Estimates for ideal, clean interfaces

Crystal	Method	Work of separation [J/m²]
R-3m B6P(10-11) on top of I-42d CuGaSe2(101)	ML-estimated r²SCAN+rVV10	1.27
Pm-3n V3Sn(110) on top of I4/mmm WSi2(001)	ML-estimated r²SCAN+rVV10	5.4